Within an ML model of the study of a defect (r²SCAN+rVV10, against HSE06's band edges), interstitial H in SiICl2 (No. 2) (remark: further charges may be stable) is found to have a ΔEf of the defect at midgap under optimal growth conditions for its formation of 2.08 eV.